Estimates for ideal, clean interfaces

Zr3GeO8(001) (I-42m) on top of Ba3SiO5(112) (I4/mcm)
functional: ML-estimated r2SCAN+rVV10
work of separation: 0.57 J/m2

Pnma Cr3C2(001) on I-42m Cu2HgSiTe4(001)
functional: ML-estimated r2SCAN+rVV10
remark: this method failed a lab check: work of separation
work of separation: 2.32 J/m2

P63/mmc MnAs(10-11) on R-3 BaSnF6(11-20)
functional: ML-estimated r2SCAN+rVV10
remark: this method failed a lab check: work of separation
work of separation: 0.6 J/m2

Nb2GaC(0001) (P63/mmc) on top of InAs(111)A (F-43m)
functional: ML-estimated r2SCAN+rVV10
remark: this method failed a lab check: work of separation
work of separation: 3.17 J/m2

FeNi3(100) (Pm-3m) on top of VP(10-10) (P63/mmc)
functional: ML-estimated r2SCAN+rVV10
work of separation: 3.74 J/m2

SrSb2O6(10-12) (P-31m) on top of BN(100) (F-43m)
functional: ML-estimated r2SCAN+rVV10
work of separation: 3.02 J/m2

Cmce CoGe2(110) on Pm-3m RbGeI3(110)
functional: ML-estimated r2SCAN+rVV10
remark: this method failed a lab check: work of separation
work of separation: 0.73 J/m2

Ag(111) deposited on MgF2(110) (rutile structure)
functional: ML-estimated r2SCAN+rVV10
remark: this method failed a lab check: a work of adhesion's change between two substrates
work of separation: 0.49 J/m2

I4/mmm Ba2ZrO4(110) on Fm-3m PbSe(110)
functional: ML-estimated r2SCAN+rVV10
work of separation: 0.76 J/m2

PaN(100) (Fm-3m) on top of RbCl(100) (Fm-3m)
functional: ML-estimated r2SCAN+rVV10
remark: this method failed a lab check: work of separation
work of separation: 0.41 J/m2

Ni3C(01-12) (R-3c) on top of YNi2(110) (Fd-3m)
functional: ML-estimated r2SCAN+rVV10
work of separation: 3.99 J/m2

P4/mbm V3B2(100) on Pnma CuSbS2(001)
functional: ML-estimated r2SCAN+rVV10
remark: this method failed a lab check: work of separation
work of separation: 3.3 J/m2

ScSi(111) (Cmcm) on top of IrO2(110) (P42/mnm)
functional: ML-estimated r2SCAN+rVV10
work of separation: 3.82 J/m2

P-3m1 PtSe2(0001) on P42/mnm IrO2(100)
functional: ML-estimated r2SCAN+rVV10
work of separation: 0.67 J/m2

KI(100) (Fm-3m) on top of SrZn2P2(0001) (P-3m1)
functional: ML-estimated r2SCAN+rVV10
work of separation: 0.36 J/m2

Sn(110) (I41/amd) on top of Sc2O2S(0001) (P63/mmc)
functional: ML-estimated r2SCAN+rVV10
remark: this method failed a lab check: work of separation
work of separation: 0.35 J/m2